At the ML-r2SCAN+rVV10 with HSE06 band edges level, antifluorite K2Te(111) on rhombohedral Sb2TeSe2(0001) shows a valence band lineup (K2Te measured from Sb2TeSe2) of 0.4 eV.

According to ML-r2SCAN+rVV10, amorphous La59Hf41 oxide (remark: a learned potential made the glass) has a density ρ of 7.4 g cm⁻³.

According to ML-r2SCAN+rVV10, the InAlN2 (102) surface (I-42d, No. 122) has a surface energy σ of 2.2 J/m2.

At the ML-r²SCAN level, Br in Ni at 700 K shows a free energy change per solute atom on segregation from the bulk to grain boundaries of -1.3 eV.

According to ML-r2SCAN+rVV10, SnSbBS4 (P21) has an effective hole mass of 1.2 m₀.

At the ML-HSE level, SrZnSnO4 (Pmc21, No. 26) shows an estimated band gap of 3.3 eV.

At the ML-r2SCAN and r2SCAN+rVV10 level, Cs14Li8V7SbS30 (I4/mmm, No. 139) shows an ε_s of 8.

According to ML-r2SCAN+rVV10, a-Al0.73Nb0.14Bi0.13O1.64 (remark: a learned potential made the glass) has a formation energy of -2.9 eV atom⁻¹.

According to ML-r²SCAN, CaAg2TiS4 (I-42m, No. 121) (temperature: 300 K) has a κ_lat without phonon-isotope scattering of 0.6 W/(m·K).

According to ML-r²SCAN, Ta4Ti11Ga3Ir6C3 (Cmcm, No. 63) has an estimated band gap of 0.0 eV.

According to ML-r2SCAN+rVV10, the SiO2(101) (α-cristobalite structure)/Ca(111) interface (remark: this method failed a lab check) has a reversible work per unit area to separate the interface into two free surfaces of 0.4 J/m2.

At the ML-r2SCAN+rVV10 level, tetragonal Sr2ZnN2(001)/SnSe(010) [Cmcm], fit 2 (remark: this method failed a lab check) shows a work per unit area to separate the interface into two free surfaces of 0.7 J/m2.

According to ML-r2SCAN with HSE06 band edges, the interface between FeSn and β-Ga2O3(-201) (remark: this method failed a lab check) has an n-SBH of 0.6 eV.

At the ML-r2SCAN+rVV10 with HSE06 band edges level, Al(111) on LiGaO2(100) (β-NaFeO2 structure) shows an n-SBH of 1.0 eV.

At the ML-r2SCAN+rVV10 with HSE06 band edges level, 1L-TiS3 in contact with NiSi2(111) (remark: this method failed a lab check) shows an n-SBH of 0.2 eV.

According to ML-r2SCAN+rVV10, Cm B4C(010) on C2/m Nb6C5(021), fit 2 (remark: this method failed a lab check) has a work per unit area to separate the interface into two free surfaces of 4.0 J/m2.